Surrogate-model predictions

Within ML-estimated r2SCAN, V_Al-mediated Ta_Al diffusion in corundum alumina (No. 167) (charge state -1) is found to have a migration barrier of 2.75 eV.
V_Ge-mediated P_Ge diffusion in diamond-cubic germanium (No. 227) (charge state +1) was studied in estimated HSE06, where its migration barrier equals 1.55 eV.
Ar migration by the interstitial mechanism in GaSb (F-43m) (zinc-blende, charge 0) was studied in ML-HSE06, where its migration barrier equals 1.02 eV.
Vanadium hopping between interstitial positions in hexagonal lanthanum oxide (No. 164) (charge state 0) was studied in ML-predicted r2SCAN, where its migration barrier equals 1.39 eV.
Au hopping between interstitial positions in wurtzite beryllium oxide (No. 186) (charge state +1) was studied in ML-predicted r2SCAN, where its migration barrier equals 0.64 eV.
Si migration by the vacancy mechanism in GaP (F-43m) (zinc-blende, on Ga's site, paired with a vacancy of Ga, charge -2) was studied in ML-HSE06, where its migration barrier equals 2.61 eV.
Within ML-estimated r2SCAN, V_O-mediated N_O diffusion in monoclinic hafnium oxide (No. 14) (charge state +1) is found to have a migration barrier of 2.27 eV.
In migration by the interstitial mechanism in Si (Fd-3m) (diamond-cubic, charge -1) was studied in ML-estimated r2SCAN, where its migration barrier equals 1.01 eV.
Within ML-predicted r2SCAN, V_B-mediated Ti_B diffusion in zinc blende boron arsenide (No. 216) (charge state -2) is found to have a migration barrier of 3.7 eV.
Ni hopping between interstitial positions in wurtzite zinc oxide (No. 186) (charge state +1) was studied in estimated r2SCAN, where its migration barrier equals 0.47 eV.
Within ML-estimated r2SCAN, V_Te-mediated O_Te diffusion in zinc blende ZnTe (No. 216) (charge state +2) is found to have a migration barrier of 1.52 eV.
V_Zr-mediated Ca_Zr diffusion in monoclinic zirconia (No. 14) (charge state -6) was studied in ML-predicted r2SCAN, where its migration barrier equals 2.61 eV.